Crystal & Functional & Remark & Valence-band offset (NaSbO$_{3}$ minus KTa$_{0.75}$Nb$_{0.25}$O$_{3}$) [eV] \\
\hline
NaSbO$_{3}$/KTa$_{0.75}$Nb$_{0.25}$O$_{3}$ heterojunction, coherently strained to (001)-oriented LaInO$_{3}$ & an ML model of a dielectric-dependent hybrid with spin–orbit coupling & this method failed a lab check & -0.35 \\